Estimates, from a fitted model

ML-estimated electronic dielectric constant
Y6SO12 3.47
XeCl2 3.96
ZnCr2Se3.7S0.3 8.1
Sr3Si5Bi6O22 4.03
TiH2O2 (P-3m1) 4.75
AlTlS2 6.0
ZnCl 3.75
CuIn2S4 7.8
InCl3 3.16
La4GeSe8 7.5
Sn3N2O3 5.1
Ba2Ca2Fe12O22 (R-3m) 4.78
Sn3MnRb2F18 2.03
Rb2KNbS4 3.70
Hg2AgAlTe4 9.7
CoBr 4.90